Estimates for ideal, clean interfaces

- Ag2ZnSiS4(010) (Pc)/FeSi2(110) (Cmce) interface: ML-predicted r2SCAN+rVV10 W_sep 1.3 J/m²
- TaSb2(10-1) (C2/m)/MgWO4(110) (P2/c) interface: ML-predicted r2SCAN+rVV10 (remark: this method failed a lab check: work of separation) W_sep 0.5 J/m²
- Mg(0001) (P6_3/mmc)/Nb3Ge(100) (Pm-3n) interface: ML-predicted r2SCAN+rVV10 W_sep 2.1 J/m²
- MgNb2O6(010) (Pbcn)/NiSi3P4(102) (I-42m) interface: ML-predicted r2SCAN+rVV10 W_sep 1.1 J/m²
- Hf(10-11) (P6_3/mmc)/Ni3S2(10-11) (R32) interface: ML-predicted r2SCAN+rVV10 W_sep 3.6 J/m²
- CuPd(110)/SrVO3(110): ML-predicted r2SCAN+rVV10 (remark: this method has passed no lab check, and failed one on pairs that react) W_sep 1.3 J/m²
- ZrC(100) (Fm-3m)/Nb4O5(101) (P4_2/nmc) interface: ML-predicted r2SCAN+rVV10 W_sep 2.1 J/m²
- Cr5B3(101) (I4/mcm)/Cu2MgSiS4(010) (Pmn2_1) interface: ML-predicted r2SCAN+rVV10 (remark: this method failed a lab check: work of separation) W_sep 2.2 J/m²
- PrCd(100) (Pm-3m)/CoAl2O4(100) (Fd-3m) interface: ML-predicted r2SCAN+rVV10 (remark: this method failed a lab check: work of separation) W_sep 3.4 J/m²
- YMg(111) (Pm-3m)/ZrTe2(0001) (P-3m1) interface: ML-predicted r2SCAN+rVV10 W_sep 1.6 J/m²
- ZrGe(010) (Pnma)/V2GaC(0001) (P6_3/mmc) interface: ML-predicted r2SCAN+rVV10 W_sep 4 J/m²
- Mo(110)/TaB(101): ML-predicted r2SCAN+rVV10 (remark: this method has passed no lab check, and failed one on pairs that react) W_sep 4.6 J/m²